Estimated by a model fitted to DFT

* V(110)/KErTe<sub>2</sub>(10-14): ML-r²SCAN+rVV10 (remark: this method failed a lab check: work of separation) work of separation 1.56 J/m²
* SrHCl(001)/Bi<sub>2</sub>OS<sub>2</sub>(001): ML-r²SCAN+rVV10 work of separation 0.42 J/m²
* In(101)/LaGa<sub>2</sub>(10-11): ML-r²SCAN+rVV10 work of separation 1.56 J/m²
* P4/nmm PrOI(001) on R-3m CuCrO2(1-102): ML-r²SCAN+rVV10 work of separation 0.35 J/m²
* FePt(001)/Cu<sub>2</sub>HgGeS<sub>4</sub>(001): ML-r²SCAN+rVV10 (remark: this method failed a lab check: work of separation) work of separation 2.86 J/m²
* fcc Co(110)/RbCl(100): ML-r²SCAN+rVV10 (remark: this method failed a lab check: work of separation) work of separation 0.42 J/m²
* V<sub>2</sub>GaC(0001)/CaZn<sub>2</sub>As<sub>2</sub>(0001): ML-r²SCAN+rVV10 (remark: this method failed a lab check: work of separation) work of separation 2.56 J/m²
* P63/mmc Mg(10-11) on P63cm YInO3(10-10): ML-r²SCAN+rVV10 (remark: this method failed a lab check: work of separation) work of separation 1.87 J/m²
* Fm-3m K2PdCl6(111) on Fm-3m SrF2(111): ML-r²SCAN+rVV10 work of separation 0.42 J/m²
* C2/m TiO(001) on P-6m2 NbN(10-10): ML-r²SCAN+rVV10 work of separation 2.91 J/m²
* Ni<sub>2</sub>Ge(100)/Ca<sub>3</sub>V<sub>2</sub>O<sub>8</sub>(100): ML-r²SCAN+rVV10 (remark: this method failed a lab check: work of separation) work of separation 0.97 J/m²
* Pd<sub>2</sub>Si(0001)/Cu<sub>3</sub>Sn(100): ML-r²SCAN+rVV10 work of separation 2.54 J/m²
* hexagonal C(0001)/Bi<sub>2</sub>Te<sub>2</sub>Se(0001): ML-r²SCAN+rVV10 (remark: this method failed a lab check: work of separation) work of separation 0.27 J/m²
* CaZnF<sub>4</sub>(112)/RbDyO<sub>2</sub>(10-14): ML-r²SCAN+rVV10 work of separation 0.9 J/m²
* ZrW<sub>2</sub>(111)/Mg<sub>4</sub>Ta<sub>2</sub>O<sub>9</sub>(0001): ML-r²SCAN+rVV10 (remark: this method failed a lab check: work of separation) work of separation 2.5 J/m²
* YMg(100)/Nb<sub>3</sub>Si<sub>2</sub>(111): ML-r²SCAN+rVV10 work of separation 2.89 J/m²